{"formula": "amorphous In74Y24Si2 oxide", "xc": "ML-r2SCAN+rVV10", "remark": "a learned potential made the glass", "E_form [eV per atom]": -2.3}
{"formula": "amorphous (B2O3)0.64(Na2O)0.23(P2O5)0.13", "xc": "ML-r2SCAN+rVV10", "remark": "a learned potential made the glass", "E_form [eV per atom]": -2.5}
{"formula": "amorphous Ge49As27Te24 (at.%)", "xc": "ML-r2SCAN+rVV10", "remark": "a learned potential made the glass", "E_form [eV per atom]": 0.1}
{"formula": "amorphous Ca76Ge19Si5 oxide", "xc": "ML-r2SCAN+rVV10", "remark": "a learned potential made the glass", "E_form [eV per atom]": -2.9}
{"formula": "amorphous Si0.9Al0.1O0.88N0.72", "xc": "ML-r2SCAN+rVV10", "remark": "a learned potential made the glass", "E_form [eV per atom]": -2.0}
{"formula": "amorphous Ni35H65 (at.%, ρ = 1.536 g/cm³)", "xc": "ML-r2SCAN+rVV10", "remark": "a learned potential made the glass", "E_form [eV per atom]": 0.1}
{"formula": "amorphous Sr10Ta7B17P66 (at.%)", "xc": "ML-r²SCAN", "remark": "a learned potential made the glass", "E_form [eV per atom]": -0.4}
{"formula": "amorphous (ZnO)0.611(Al2O3)0.198(HfO2)0.192", "xc": "ML-r2SCAN+rVV10", "remark": "a learned potential made the glass", "E_form [eV per atom]": -2.6}
{"formula": "amorphous Co57Fe19Si18B6", "xc": "ML-r²SCAN", "remark": "a learned potential made the glass", "E_form [eV per atom]": -0.1}
{"formula": "amorphous (SnO2)0.476(ZnO)0.305(Al2O3)0.122(In2O3)0.098", "xc": "ML-r2SCAN+rVV10", "remark": "a learned potential made the glass", "E_form [eV per atom]": -2.0}
{"formula": "amorphous Mg67Ti20Pb13 oxide", "xc": "ML-r2SCAN+rVV10", "remark": "a learned potential made the glass", "E_form [eV per atom]": -2.8}
{"formula": "amorphous Ta15Se54S31 (at.%)", "xc": "ML-r2SCAN+rVV10", "remark": "a learned potential made the glass", "E_form [eV per atom]": -0.3}
{"formula": "amorphous Ta71Ni4N25 (at.%)", "xc": "ML-r²SCAN", "remark": "a learned potential made the glass", "E_form [eV per atom]": -0.4}
{"formula": "amorphous Si0.77Mg0.23O0.19N1.06", "xc": "ML-r2SCAN+rVV10", "remark": "a learned potential made the glass", "E_form [eV per atom]": -1.4}
{"formula": "amorphous Si0.7B0.13Al0.1Ca0.07O0.64N0.78", "xc": "ML-r2SCAN+rVV10", "remark": "a learned potential made the glass", "E_form [eV per atom]": -1.9}
{"formula": "amorphous (HfO2)0.964(Nb2O5)0.036", "xc": "ML-r2SCAN+rVV10", "remark": "a learned potential made the glass", "E_form [eV per atom]": -3.7}
{"formula": "amorphous (In2O3)0.875(Al2O3)0.048(ZnO)0.077", "xc": "ML-r2SCAN+rVV10", "remark": "a learned potential made the glass", "E_form [eV per atom]": -1.8}
{"formula": "amorphous Ta28Sb38Se34 (at.%)", "xc": "ML-r2SCAN+rVV10", "remark": "a learned potential made the glass", "E_form [eV per atom]": -0.3}
{"formula": "amorphous (Ta2O5)0.556(TiO2)0.413(Nb2O5)0.032", "xc": "ML-r2SCAN+rVV10", "remark": "a learned potential made the glass", "E_form [eV per atom]": -3.1}
{"formula": "amorphous (Ta2O5)0.481(SiO2)0.37(HfO2)0.148", "xc": "ML-r2SCAN+rVV10", "remark": "a learned potential made the glass", "E_form [eV per atom]": -3.1}
{"formula": "amorphous (ZnO)0.795(Ga2O3)0.136(TiO2)0.068", "xc": "ML-r2SCAN+rVV10", "remark": "a learned potential made the glass", "E_form [eV per atom]": -1.8}
{"formula": "amorphous Si0.58Y0.24Al0.18O1.66N0.09", "xc": "ML-r2SCAN+rVV10", "remark": "a learned potential made the glass", "E_form [eV per atom]": -3.1}
{"formula": "amorphous (SiO2)0.528(HfO2)0.348(B2O3)0.124", "xc": "ML-r2SCAN+rVV10", "remark": "a learned potential made the glass", "E_form [eV per atom]": -3.1}
{"formula": "amorphous Co74Zr20Bi6 (at.%)", "xc": "ML-r²SCAN", "remark": "a learned potential made the glass", "E_form [eV per atom]": 0.0}
{"formula": "amorphous Ta48Ge28S24 (at.%)", "xc": "ML-r2SCAN+rVV10", "remark": "a learned potential made the glass", "E_form [eV per atom]": -0.4}
{"formula": "amorphous (SnO2)0.641(ZnO)0.272(Ga2O3)0.054(In2O3)0.033", "xc": "ML-r2SCAN+rVV10", "remark": "a learned potential made the glass", "E_form [eV per atom]": -1.7}
{"formula": "amorphous Co77Ni3B20 (at.%)", "xc": "ML-r²SCAN", "remark": "a learned potential made the glass", "E_form [eV per atom]": 0.0}
{"formula": "amorphous (Al2O3)0.538(GeO2)0.462", "xc": "ML-r2SCAN+rVV10", "remark": "a learned potential made the glass", "E_form [eV per atom]": -2.7}
{"formula": "amorphous Si0.6Ca0.4O1.35N0.17", "xc": "ML-r2SCAN+rVV10", "remark": "a learned potential made the glass", "E_form [eV per atom]": -2.9}
{"formula": "amorphous Si18As29Te53 (at.%)", "xc": "ML-r2SCAN+rVV10", "remark": "a learned potential made the glass", "E_form [eV per atom]": 0.1}
{"formula": "amorphous (HfO2)0.742(La2O3)0.17(Ta2O5)0.088", "xc": "ML-r2SCAN+rVV10", "remark": "a learned potential made the glass", "E_form [eV per atom]": -3.7}
{"formula": "amorphous Hf52Ti20Si17Y11 oxide", "xc": "ML-r2SCAN+rVV10", "remark": "a learned potential made the glass", "E_form [eV per atom]": -3.5}